Within ML-HSE06, a Nd atom occupying an Al lattice site in BiNi₂AlO₆ (Imma) (remark: further charges may be stable; 4f levels left out) is found to have a trap level Et − Ev (+/0) of 0.44 eV.
Within ML-PBEsol, the (11-23) surface of Ta2V3Ge (R-3m) is found to have a specific surface energy of 2.76 J/m².
Within ML-r²SCAN, a CsCl-type PtZr(110) slab is found to have a specific surface energy of 1.27 J/m².
Within ML-r²SCAN, Sn4CuNi15 (P4/mmm) is found to have a ρ(300 K) of 37.4 μΩ cm.
Within ML-r2SCAN+rVV10 with HSE06 band edges, Fd-3m ZrW2(111) on C2/c V2O5(100) (remark: this method failed a lab check) is found to have an n-type Schottky barrier height of 0.14 eV.
amorphous Sn–As–Te–Se (18 at.% Sn, 13 at.% As, 3 at.% Te and 66 at.% Se) was studied in ML-r2SCAN with HSE06's shift (remark: a learned potential made the glass; this method failed a lab check), where its estimated Eg (Tauc) equals 1.21 eV.
Within ML-r²SCAN, Pt9Pd3Be8Na4 (Immm) is found to have a shear modulus of 49.1 GPa.
The (001) surface of HoB2C2 (P4/mbm) was studied in ML-r²SCAN, where its specific surface energy equals 1.85 J/m².
Ti2InBa3O9 (P-3m1) was studied in ML-r²SCAN, where its plasma energy equals 1.34 eV.
Pb2SrSe3 (P-3m1) was studied in ML-r2SCAN+rVV10, where its estimated VBM–CBM gap equals 1.36 eV.
Within ML-r2SCAN+rVV10, Ru(0001) in contact with VSi-terminated A15-type V3Si(001) (remark: this method failed a lab check) is found to have a work of separation (WoS) of 5.15 J/m².
Within ML-r2SCAN+rVV10, Pt2Li3 (R-3) is found to have a shear modulus of 30.7 GPa.
Within ML-r²SCAN, a Zr2Sr5N6(100) slab (C2/c) is found to have a specific surface energy of 0.81 J/m².
Within ML-HSE06, Li3HfCr3Ir2Se12 (C2/c) is found to have an estimated VBM–CBM gap of 0.96 eV.
Pbam Bi2Al4O9(100) on top of F-43m ZnSe(110) was studied in ML-r2SCAN+rVV10 with HSE06 band edges, where its valence band offset Ev(film) − Ev(substrate) equals -1.44 eV.
single-layer SnS on a Re(0001) electrode was studied in ML-r2SCAN+rVV10, where its work of separation without relaxation equals 2.66 J/m².
An interstitial Ag atom (Ag(i)) in Cd4Mg4Se3S5 (P-4m2) was studied in an ML model of the study of a defect (r2SCAN+rVV10, against HSE06's band edges) (remark: further charges may be stable), where its defect formation energy E_f (EF at midgap, most favorable chemical potentials) equals 0.92 eV.
Within ML-r²SCAN, Sc2TiNiGa2Al3 (Pmma) is found to have a plasma energy of 2.46 eV.
Within ML-HSE06 on a learned potential's paths, migration of the Zr vacancy in Sn8Ti15ZrO48 (C2) (ion charge: 1, path: the easiest) is found to have an activation barrier for hopping of 3.07 eV.
Within ML-r²SCAN, an Ag4Mg2PrH11(010) slab (Pbam) (remark: 4f levels left out) is found to have an E_vac − E_VBM of 5.31 eV.
Within ML-r2SCAN+rVV10, NaDyTe2 (R-3m) (at 300 K) is found to have a kL (no isotope scattering) of 2.62 W/(m·K).
Hf4Ba7O15 (I4/mmm) was studied in ML-DD-r2SCANH with spin-orbit coupling, where its estimated VBM–CBM gap equals 5.85 eV.
Within ML-PBEsol, ZnMg2Ca (Cmcm) is found to have a K0 of 36.8 GPa.
The (11-1) surface of InSeS (P21/c) was studied in ML-r2SCAN+rVV10, where its E_vac − E_VBM equals 5.92 eV.
Within ML-r2SCAN+rVV10, amorphous B0.64Mg0.18Y0.18Ox (remark: a learned potential made the glass) is found to have a mass density (ρ) of 3.06 g/cm^3.
Within ML-r2SCAN+rVV10 with HSE06 band edges, P6/mmm Li3N(10-10) covered by Fm-3m Pt(111) (remark: this method failed a lab check) is found to have an n-type Schottky barrier height of 0.85 eV.
Within ML-r2SCAN with HSE06's shift, amorphous Ta-Si-O-N (cation ratio Ta:Si = 95:5, N/(N+O) = 0.33) (remark: a learned potential made the glass; this method failed a lab check) is found to have an estimated Eg (Tauc) of 3.44 eV.
Within ML-r²SCAN, ZrSr4N4 (P-1) is found to have a formation enthalpy of -1.11 eV/atom.
Within ML-r²SCAN, the (111) surface of ReMnGe2 (P21/c) is found to have a work function Φ of 4.51 eV.
β-Al0.5In0.5GaO3/β-Al0.5In0.25Ga1.25O3 on β-Ga2O3(−201) was studied in an ML model of a dielectric-dependent hybrid with spin–orbit coupling (remark: this method failed a lab check), where its conduction band offset Ec(second layer) − Ec(first layer) equals 0.17 eV.
Within ML-r²SCAN, Li8B11 (Cmcm) is found to have a K0 of 68 GPa.
C222_1 Y3TaO7(010) covered by Im-3m V(100) was studied in ML-r2SCAN+rVV10 with HSE06 band edges (remark: this method failed a lab check), where its n-type Schottky barrier height equals 0.98 eV.